These calculated values have been blurred a little, so none is exact

Calculations on the In_Al-V_Al pair [-3] in Al2O3 (C2/m) (θ-phase) with approximate r2SCAN yield an activation energy for migration (along [0 1 0]) of 2.73 eV.
With approximate HSE06, we obtain for a nearest-neighbor pair of a C atom occupying a Ge site and substitutional Bi on the Ge sublattice in germanium a (0/-1) level measured from the valence band maximum of 0.78 eV.
With approximate r2SCAN, we obtain for the +1 state of diffusing Fe interstitials in GaN (P63mc) (wurtzite, unpaired electrons: 3) a kinetic barrier to long-range diffusion (within the (0 0 1) plane) of 0.69 eV.
Calculations on substitutional Cl on the S sublattice next to a Mo vacancy in 2H-MoS2 with approximate HSE06 yield a neutral-state association energy of 2.64 eV.
Calculations on substitutional arsenic on the gallium sublattice next to gallium in place of one arsenic atom in zinc-blende GaAs (F-43m) with approximate HSE06 yield a neutral complex dissociation energy of 3.32 eV.
Calculations on the 1NN complex of Ge substituting for Al with one Ge atom in place of a host Al atom in wurtzite AlN with approximate HSE06 yield a binding energy (positive if they attract) (between neutral defects) of 1.38 eV.
With approximate HSE06, we obtain for the nearest-neighbour pair of Al substituting for Hf and the Sc-on-Hf substitution in monoclinic HfO2 (P21/c) (remark: the host may rearrange around Al_Hf–Sc_Hf(0)) a binding energy (positive if they attract) (between neutral defects) of 1.76 eV.
Calculations on As_Si with a neighbouring V_Si carrying total charge +1 in 3C-SiC with approximate HSE06 (remark: In r2SCAN the search met a form with two or more host atoms on other elements' sites, 2.7 eV under the path's top; The program warned of excitonic_instability at the lowest form or on the highest hop, so an electronic state may not be the lowest; At the highest saddle the closed shell isn't the lowest electronic state; If the spin changes on the way, to 2 unpaired electrons, the barrier in r2SCAN could be as low as 5.59 eV; If the spin changes on the way, to 2 unpaired electrons, the barrier in HSE06 could be as low as 6.25 eV) yield a migration barrier (in all three dimensions) of 6.98 eV.